Machine-learning estimates, not calculations

Calculations on C15 HfMo<sub>2</sub>(110) on rhombohedral zinc hexafluorostannate (01-12) with estimated r2SCAN+rVV10 (remark: this method failed a lab check: work of separation) yield a work of interfacial separation of 2.86 J m-2. Calculations on Pnnm Pd2B(110) on I4/mmm Gd2BiO2(001) with estimated r2SCAN+rVV10 yield a work of interfacial separation of 2.67 J m-2. Calculations on cubic yttrium dihydride (111) on δ-ZnCl<sub>2</sub>(100) with estimated r2SCAN+rVV10 (remark: this method failed a lab check: work of separation) yield a work of interfacial separation of 1.26 J m-2. Calculations on cubic LaNi<sub>2</sub>(111) on hexagonal carbon(0001) with estimated r2SCAN+rVV10 yield a work of interfacial separation of 1.08 J m-2. With estimated r2SCAN+rVV10, we obtain for rhombohedral B<sub>13</sub>C<sub>2</sub>(01-12) on trigonal barium zincate (0001) (remark: this method failed a lab check: work of separation) a work of interfacial separation of 2.3 J m-2. With estimated r2SCAN+rVV10, we obtain for tetragonal zinc germanium phosphide (101) on rhombohedral barium titanate (11-20) a work of interfacial separation of 0.95 J m-2. With estimated r2SCAN+rVV10, we obtain for hexagonal manganese bismuth (10-10) on orthorhombic iron monoboride (110) a work of interfacial separation of 2.42 J m-2. Calculations on Pu2C3-type yttrium sesquicarbide (100) on bcc potassium(100) with estimated r2SCAN+rVV10 yield a work of interfacial separation of 0.71 J m-2. With estimated r2SCAN+rVV10, we obtain for bcc tungsten(111) on orthorhombic La<sub>3</sub>TaO<sub>7</sub>(110) (remark: this method failed a lab check: work of separation) a work of interfacial separation of 2.05 J m-2. With estimated r2SCAN+rVV10, we obtain for pyrite-type palladium diarsenide (100) on hexagonal gallium(II) sulfide (0001) (remark: this method failed a lab check: work of separation) a work of interfacial separation of 0.27 J m-2. Calculations on hexagonal hafnium(10-11) on hexagonal molybdenum mononitride (10-10) with estimated r2SCAN+rVV10 yield a work of interfacial separation of 4.62 J m-2. Calculations on tetragonal Ba<sub>2</sub>ZnN<sub>2</sub>(001) on cubic gallium antimonide (100) with estimated r2SCAN+rVV10 yield a work of interfacial separation of 1.54 J m-2. Calculations on hexagonal hafnium(10-11) on hexagonal thulium(0001) with estimated r2SCAN+rVV10 yield a work of interfacial separation of 2.98 J m-2. With estimated r2SCAN+rVV10, we obtain for cubic hafnium nitride (100) on hexagonal SrPd<sub>5</sub>(10-10) a work of interfacial separation of 3.49 J m-2. Calculations on rhombohedral RbLaS2(0001) covered by orthorhombic tin sesquisulfide (001) with estimated r2SCAN+rVV10 yield a work of interfacial separation of 0.25 J m-2. Calculations on oP<sub>10</sub>-CrB<sub>4</sub>(100) on hcp erbium(0001) with estimated r2SCAN+rVV10 yield a work of interfacial separation of 4.79 J m-2. Calculations on rutile ruthenium dioxide (110) on monoclinic titanium monoxide (20-1) with estimated r2SCAN+rVV10 yield a work of interfacial separation of 3.87 J m-2. Calculations on body-centered tetragonal indium(101) on orthorhombic lanthanum yttrium oxide (100) with estimated r2SCAN+rVV10 (remark: this method failed a lab check: work of separation) yield a work of interfacial separation of 0.85 J m-2. With estimated r2SCAN+rVV10, we obtain for WC-type zirconium monotelluride (10-11) on tetragonal magnesium hydride (110) (remark: this method failed a lab check: work of separation) a work of interfacial separation of 1.46 J m-2. Calculations on a film of cerium(001) on Ta-terminated tantalum nitride (0001) (ε-TaN type) with estimated r2SCAN+rVV10 (remark: this method has passed no lab check, and failed one on pairs that react) yield a work of separation (WoS) of 4.1 J m-2. With estimated r2SCAN+rVV10, we obtain for Fm-3m CoSi2(110) on Pnnm RuAs2(010) (remark: this method failed a lab check: work of separation) a work of interfacial separation of 2.6 J m-2. Calculations on tetragonal tantalum arsenide (001) on hexagonal ruthenium(0001) with estimated r2SCAN+rVV10 yield a work of interfacial separation of 5.78 J m-2. Calculations on tetragonal titanium trialuminide (112) on orthorhombic SrGd<sub>2</sub>O<sub>4</sub>(001) with estimated r2SCAN+rVV10 (remark: this method failed a lab check: work of separation) yield a work of interfacial separation of 1.35 J m-2. Calculations on rhombohedral PdCoO<sub>2</sub>(01-12) on hexagonal magnesium(10-11) with estimated r2SCAN+rVV10 yield a work of interfacial separation of 2.75 J m-2. Calculations on β-PbF<sub>2</sub>(110) on trigonal germanium dioxide (10-11) with estimated r2SCAN+rVV10 yield a work of interfacial separation of 0.83 J m-2. With estimated r2SCAN+rVV10, we obtain for cubic aluminum phosphide (111)A on trigonal CaCd<sub>2</sub>As<sub>2</sub>(0001) a work of interfacial separation of 0.88 J m-2. Calculations on hexagonal technetium(0001) on Ruddlesden-Popper Ba<sub>2</sub>ZrS<sub>4</sub>(001) with estimated r2SCAN+rVV10 (remark: this method failed a lab check: work of separation) yield a work of interfacial separation of 1.62 J m-2. With estimated r2SCAN+rVV10, we obtain for orthorhombic nickel germanide (101) on rhombohedral CuRhO<sub>2</sub>(10-14) (remark: this method failed a lab check: work of separation) a work of interfacial separation of 2.35 J m-2. Calculations on tetragonal titanium aluminide (110) on trigonal SrMg<sub>2</sub>Sb<sub>2</sub>(0001) with estimated r2SCAN+rVV10 (remark: this method failed a lab check: work of separation) yield a work of interfacial separation of 1.34 J m-2. Calculations on cubic trimolybdenum silicide (110) on tetragonal pentamolybdenum trisilicide (110) with estimated r2SCAN+rVV10 yield a work of interfacial separation of 5.18 J m-2. Calculations on Fm-3m HgF2(111) on Pnma PbCl2(001) with estimated r2SCAN+rVV10 yield a work of interfacial separation of 0.47 J m-2. With estimated r2SCAN+rVV10, we obtain for Fm-3m TiN(100) on Im-3m Li(111) a work of interfacial separation of 1.36 J m-2.